Q: What does ML-HSE give for FeInF3 (I4/mcm)?
A: The estimated band-gap energy is 2.4 eV.

Task: estimate the ML-HSE result for In2MnTeO8 (Cmmm).
Answer: estimated band-gap energy 2.7 eV

Q: What does ML-HSE06 + spin-orbit coupling give for the In0.25Ga0.75As0.25Sb0.75–InAs heterointerface, coherently strained to (001)-oriented InAs (remark: this method failed a lab check)?
A: The band offset VBM(In0.25Ga0.75As0.25Sb0.75) − VBM(InAs) is 0.5 eV.

Q: What does ML-r2SCAN and r2SCAN+rVV10 give for Ba6 In4 Pd1 Se8 Te4 (P-1)?
A: The clamped-ion dielectric permittivity ε(∞) is 6.7.

Q: What does ML-r²SCAN give for amorphous SiO2/HfO2 with a dipole layer of W oxide (remark: a learned potential made the glass; this method failed a lab check; the HfO2 is largely crystalline)?
A: The ΔVt is -0.22 V.

Task: estimate the ML-r²SCAN result for a dilute Co impurity in Sn (Fd-3m).
Answer: solution energy relative to the elemental solute 2.1 eV

Q: What does ML-HSE06 + spin-orbit coupling give for In0.4375Al0.5625As/In0.5Al0.375Ga0.125As on In0.125Ga0.875As(001) (remark: this method failed a lab check)?
A: The band offset VBM(In0.4375Al0.5625As) − VBM(In0.5Al0.375Ga0.125As) is -0.1 eV.

Q: What does ML-r²SCAN give for non-crystalline Fe–W–Hf (62 at.% Fe, 31 at.% W and 7 at.% Hf) (remark: a learned potential made the glass)?
A: The energy of formation is 0.3 eV/atom.

Q: What does ML-r²SCAN give for a (3 3 1) slab of Os1 Sn1 Th2 (Fm-3m)?
A: The surface formation energy is 0.9 J/m^2.

Task: estimate the ML-r²SCAN result for Si-Mg-La-O-N glass (cation ratio Si:Mg:La = 53:39:8, N/(N+O) = 0.43) (remark: a learned potential made the glass).
Answer: zero-frequency dielectric constant 10

Task: estimate the ML-r2SCAN+U+rVV10 result for a (1 1 1) slab of Fe3 Mn2 Mo3 Ni2 O15 (C2/c).
Answer: ionization potential (IP) 4.9 eV

Q: What does an ML model of the study of a defect (r2SCAN, against HSE06's band edges) give for Al on Mg's site in Mg3V2O8 (Cmce) (remark: further charges may be stable)?
A: The defect formation energy E_f (EF at midgap, most favorable chemical potentials) is -0.2 eV.